Estimates, from a fitted model

Columns: ML-estimated refractive index; ML-estimated bulk modulus [GPa]
Na2SnBr2O14H12, 1.56 26
Gd0.95La0.05ZnAsO, 3.21 80
Ag2B3SbO8, 1.80 90
Ge0.04Si0.96O2, 1.55 43
Ba0.7Ca0.3LiF3, 1.50 72
K6I2Br2O15, 1.63 27
CaSi2(GaO4)2, 1.64 90
Pb0.87Cd0.13F2, 1.78 58
H2PtCl6, 1.99 14
Rb2Mn2Se3O12, 1.69 36
Cs3Co2I7, 1.92 11
Mg2Cu(PO4)2, 1.65 78
SrTbMgTaO6, 2.02 150
CaZn(CO3)2, 1.71 100
LiCdCl3 (P63/mmc), 1.73 26
SrH4SeO6, 1.56 36
In2TiO5, 2.18 170
KVH2O4, 1.71 27
CaAg2P2, 3.22 72
hydrogen selenide, 1.84 7.9
Fe3BO7, 2.50 170
NaCa4SbO7, 1.82 100
Na5Se2BrO11, 1.56 41
Mg3AlN3, 2.11 130
RbEu3Br10, 1.92 20
PrB1.94Ca0.06ClO4, 1.78 90
BeMnS2, 2.36 78
TiCuSi3O9, 1.76 100
Ag3Ho(PO4)2, 1.85 90
Sr6La2Ti4O17, 2.18 130
V2Pt3S8, 3.39 26
Sr7Si3O12F2, 1.69 90